ML-r²SCAN predicts that CrPt$_{6}$In [P4/mmm] has an optical reflectivity R at 450 nm of 61.6 %.
ML-r²SCAN predicts that Pd$_{8}$Ga$_{2}$Bi [C2/m] has an optical reflectivity R at 450 nm of 51.5 %.
ML-r²SCAN predicts that YGa$_{3}$Al$_{2}$ [P$\bar{3}$m1] has an optical reflectivity R at 450 nm of 72.1 %.
ML-r²SCAN predicts that Zr2W2AgAlIn2 [R-3m] has an optical reflectivity R at 450 nm of 52.4 %.
ML-r²SCAN predicts that MoNi$_{2}$Pd$_{5}$ [Pbam] has an optical reflectivity R at 450 nm of 69.5 %.
ML-r²SCAN predicts that CaPtGa$_{5}$ [P4/mmm] has an optical reflectivity R at 450 nm of 63.6 %.
ML-r²SCAN gives WMn3Cu4 [Imm2] an optical reflectivity R at 450 nm of 54.9 %.
ML-r²SCAN predicts that V$_{2}$PdSe$_{5}$ [C2/m] has an optical reflectivity R at 450 nm of 39.5 %.
ML-r²SCAN gives Ca$_{4}$YbF$_{10}$ [I4/mmm] an optical reflectivity R at 450 nm of 8.3 %.
ML-r²SCAN predicts that Mg$_{6}$ZnAl$_{2}$ [P$\bar{6}$2m] has an optical reflectivity R at 450 nm of 84.2 %.
ML-r²SCAN predicts that BaRu$_{2}$Nb$_{10}$ [Cmcm] has an optical reflectivity R at 450 nm of 57.8 %.
ML-r²SCAN gives AlAsPPd [P2$_{1}$/c] an optical reflectivity R at 450 nm of 43.2 %.
ML-r²SCAN gives CaCe$_{12}$Mg$_{3}$N$_{16}$ [P4/mmm] an optical reflectivity R at 450 nm of 30.0 %.
ML-r²SCAN predicts that Y$_{3}$Fe$_{4}$Ga$_{4}$ [P2/m] has an optical reflectivity R at 450 nm of 48.5 %.
ML-r²SCAN predicts that YPdZnAl [R3m] has an optical reflectivity R at 450 nm of 39.3 %.
ML-r²SCAN predicts that Hf$_{4}$IrPd$_{3}$ [P1] has an optical reflectivity R at 450 nm of 43.8 %.
ML-r²SCAN gives Co$_{2}$Pd$_{3}$ [I4/mmm] an optical reflectivity R at 450 nm of 63.2 %.
ML-r²SCAN predicts that Ca$_{3}$Pt$_{7}$S$_{2}$ [R$\bar{3}$m] has an optical reflectivity R at 450 nm of 48.8 %.
ML-r²SCAN predicts that Ni$_{3}$GaGe [C2/m] has an optical reflectivity R at 450 nm of 42.8 %.
ML-r²SCAN gives YNiAuIn [F$\bar{4}$3m] an optical reflectivity R at 450 nm of 41.2 %.
ML-r²SCAN predicts that CaPd$_{6}$Au$_{6}$ [Immm] has an optical reflectivity R at 450 nm of 50.0 %.
ML-r²SCAN+rVV10 gives Ba$_{8}$Si$_{3}$PAs$_{3}$ [R$\bar{3}$m] an optical reflectivity R at 450 nm of 34.5 %.
ML-r²SCAN gives Cu4Au3Zn4 [Immm] an optical reflectivity R at 450 nm of 54.5 %.
ML-r²SCAN gives MgAg$_{12}$ [P6$_{3}$/mmc] an optical reflectivity R at 450 nm of 78.6 %.
ML-r²SCAN predicts that CaPdPtSn$_{2}$ [P4/nmm] has an optical reflectivity R at 450 nm of 45.6 %.
ML-r²SCAN gives TaNb5C6 [C2/m] an optical reflectivity R at 450 nm of 31.2 %.
ML-r²SCAN gives Ti$_{16}$ZnP$_{7}$C$_{8}$ [Cmmm] an optical reflectivity R at 450 nm of 46.6 %.
ML-r²SCAN+rVV10 gives Sr$_{2}$TiAg$_{3}$Sb$_{4}$ [P$\bar{4}$m2] an optical reflectivity R at 450 nm of 44.0 %.
ML-r²SCAN predicts that La$_{3}$Au$_{4}$Zn$_{2}$ [C2/m] has an optical reflectivity R at 450 nm of 45.5 %.
ML-r²SCAN gives ZrNbCu$_{12}$Ag$_{5}$Sb$_{5}$ [Cmmm] an optical reflectivity R at 450 nm of 56.4 %.
ML-r²SCAN gives In$_{4}$MnSnO [Cmcm] an optical reflectivity R at 450 nm of 66.4 %.
ML-r²SCAN predicts that LaPt$_{2}$Al$_{4}$Ge [P4/nmm] has an optical reflectivity R at 450 nm of 44.8 %.